# Estimates from a network trained on simulations for known or invented materials

With ML-r2SCAN+rVV10 with HSE06 band edges, we obtain for Au(111) deposited on AlPO4(10−12) an n-type SBH of 3.43 eV.

Calculations on Cd(0001) deposited on SrF2(110) with ML-r2SCAN+rVV10 with HSE06 band edges yield an n-type SBH of 3.66 eV.

Calculations on Cu(001) on ThO2(111) (fluorite structure) with ML-r2SCAN+rVV10 with HSE06 band edges yield an n-type SBH of 2.36 eV.

Calculations on Sb(0001) deposited on ScN(001) with ML-r2SCAN+rVV10 with HSE06 band edges yield an n-type SBH of 0.46 eV.

With ML-r2SCAN+rVV10 with HSE06 band edges, we obtain for Cd(0001) deposited on AlN(11−20) an n-type SBH of 2.71 eV.

With ML-r2SCAN+rVV10 with HSE06 band edges, we obtain for Mg(0001) on B2O3(01−11) (trigonal boria structure) an n-type SBH of 2.45 eV.

Calculations on Y(0001) deposited on LaOBr(001) with ML-r2SCAN+rVV10 with HSE06 band edges yield an n-type SBH of 0.71 eV.

Calculations on Rh(001) deposited on K-terminated KMgF3(001) with ML-r2SCAN+rVV10 with HSE06 band edges yield an n-type SBH of 5.71 eV.

Calculations on Al(001) deposited on LaInO3(010) with ML-r2SCAN+rVV10 with HSE06 band edges yield an n-type SBH of 1.00 eV.

With ML-r2SCAN+rVV10 with HSE06 band edges, we obtain for Cu(001) deposited on Li2O(111) an n-type SBH of 4.61 eV.

Calculations on Bi(0001) on ZrO2(001) (baddeleyite structure) with ML-r2SCAN+rVV10 with HSE06 band edges yield an n-type SBH of 1.41 eV.

Calculations on Cu(001) deposited on SrMoO4(001) with ML-r2SCAN+rVV10 with HSE06 band edges yield an n-type SBH of 0.80 eV.

With ML-r2SCAN+rVV10 with HSE06 band edges, we obtain for CuAu(101) on Si3N4(0001) (α-silicon nitride structure) an n-type SBH of 4.20 eV.

Calculations on Ti(0001) deposited on PbWO4(101) with ML-r2SCAN+rVV10 with HSE06 band edges yield an n-type SBH of 1.21 eV.

With ML-r2SCAN+rVV10 with HSE06 band edges, we obtain for CuZn(110) deposited on KCl(001) an n-type SBH of 3.38 eV.

Calculations on Cu3Au(111) on YAlO3(001) (orthorhombic perovskite structure) with ML-r2SCAN+rVV10 with HSE06 band edges yield an n-type SBH of 3.69 eV.

Calculations on Rh(111) deposited on PbWO4(101) with ML-r2SCAN+rVV10 with HSE06 band edges yield an n-type SBH of 2.17 eV.

Calculations on NiAl(110) deposited on BaWO4(101) with ML-r2SCAN+rVV10 with HSE06 band edges yield an n-type SBH of 2.23 eV.

With ML-r2SCAN+rVV10 with HSE06 band edges, we obtain for Re(0001) deposited on NaTaO3(001) an n-type SBH of 0.32 eV.

With ML-r2SCAN+rVV10 with HSE06 band edges, we obtain for Ru(0001) deposited on TeO2(101) an n-type SBH of 1.83 eV.

With ML-r2SCAN+rVV10 with HSE06 band edges, we obtain for RuAl(110) deposited on YOF(0001) an n-type SBH of 3.03 eV.

Calculations on Os(0001) deposited on YVO4(100) with ML-r2SCAN+rVV10 with HSE06 band edges yield an n-type SBH of 0.59 eV.

With ML-r2SCAN+rVV10 with HSE06 band edges, we obtain for CoAl(110) on HfSiO4(101) (zircon structure) an n-type SBH of 3.48 eV.

Calculations on CoAl(110) deposited on SrSnO3(001) with ML-r2SCAN+rVV10 with HSE06 band edges yield an n-type SBH of 0.04 eV.